Estimates only: a machine-learned model predicted what each named method would give, and no value below is a calculation or measurement. Some random noise has been added.

The ML-estimated r2SCAN result for the relaxed film-substrate work of separation of the Au(001)/LiYF4(112) (scheelite structure) interface with 9.9 Mn atoms per square nanometre (remark: not checked against measurements) is 0.7 J/m2.
For reference, the ML-estimated r2SCAN work of separation (relaxed separated slabs minus the joined interface, per unit area, with the impurity on its preferred side) for V(110) on fluorite-type NiSi2(110) with Si at a dose of 6.1e14 cm^-2 where the two meet (remark: not checked against measurements) is 1.9 J/m2.
Within the ML-estimated r2SCAN approximation, the relaxed separation energy per unit area for the Mo(110)/TaN-ended Ta2N(10-11) (ε-Fe2N structure) interface with H at 2/3 monolayer coverage (remark: not checked against measurements) takes the value 2.08 J/m².
The relaxed work of adhesion for Ag(001) on delafossite-type PtCoO2(01-12) with O at 2/3 monolayer coverage where the two meet (remark: this method has passed no lab check, and failed one on pairs that react), according to ML-estimated r2SCAN+rVV10, is 2.0 J/m².
Next is the Ag(111)/Mo-ended A15-type Mo3Si(001) stack with 7.7 Mg atoms per square nanometre between the layers (remark: this method has passed no lab check, and failed one on pairs that react), where ML-estimated r2SCAN+rVV10 puts the separation energy per unit area (after relaxation, impurity kept on the side that minimizes the energy) at about 2.0 J/m².
Modelling an interface holding Si at 1.40 monolayer coverage between Tl(0001) and Ti2N(110) (anti-rutile structure) (remark: not checked against measurements) with ML-estimated r2SCAN, one finds that the interfacial work of separation (both surfaces relaxed, impurity retained by the one that binds it more strongly) is 0.8 J/m2.
The ML-estimated r2SCAN+rVV10 value of the relaxed film-substrate work of separation for a layer of Pd(001) on a substrate of Sr-ended SrHfO3(101) (orthorhombic perovskite structure) with a sheet density of 3.0e14 C atoms per cm² sandwiched between them (remark: this method failed a lab check: a work of adhesion's change between two substrates) is 1.2 J/m2.
This section concerns the Ag(001)/Al-ended 211 MAX-type Ti2AlN(0001) boundary decorated with 6.5e14 atoms/cm² of Cl (remark: not checked against measurements), whose work of separation (relaxed, with the impurity staying on whichever surface gives the lower energy) in ML-estimated r2SCAN is about 0.3 J/m2.
Here the work of separation (relaxed, with the impurity staying on whichever surface gives the lower energy) for Pd(111) deposited over 1.3e15 atoms/cm² of C on HfO2(111) (baddeleyite structure) (remark: not checked against measurements) is given by ML-estimated r2SCAN as 0.07 J/m2.
The table lists the ML-estimated r2SCAN relaxed interfacial work of separation for O-ended delafossite-type PtCoO2(0001) covered first with Al impurities at 6.3e14 cm⁻² and then with Rh(111) (remark: not checked against measurements) as 3.28 J/m².
The value we adopt for the ML-estimated r2SCAN work of separation of Al-ended γ-LiAlO2-type LiAlO2(101) covered first with H at an areal density of 13.2 nm^-2 and then with Fe(110) (remark: not checked against measurements) is about 1.0 J/m2.
For a system consisting of the Re(0001)/Ta-ended CuAl2-type Ta2B(001) interface with Mn at an areal density of 11.0 nm^-2 (remark: this method has passed no lab check, and failed one on pairs that react), the ML-estimated r2SCAN+rVV10 relaxed interfacial work of separation is 5.1 J/m².
As for a film of TiAl(101) on Hf-ended SrHfO3(010) (orthorhombic perovskite structure) with Ti at 8.0 atoms per nm² at the interface (remark: this method failed a lab check: a work of adhesion's change between two substrates), the relaxed work of adhesion with ML-estimated r2SCAN+rVV10 comes out at 1.9 J/m².
At the ML-estimated r2SCAN level, the relaxed work of adhesion for the Pb(111)/B-ended aluminium diboride-type VB2(0001) boundary decorated with H at a coverage of 0.29 ML (remark: not checked against measurements) is 0.8 J/m².
According to ML-estimated r2SCAN+rVV10, the work of separation (relaxed separated slabs minus the joined interface, per unit area, with the impurity on its preferred side) for a layer of Pd(001) on a substrate of MoO2(100) (tugarinovite structure) with 1.3e15 P atoms per square centimetre sandwiched between them (remark: this method has passed no lab check, and failed one on pairs that react) equals 0.9 J/m².
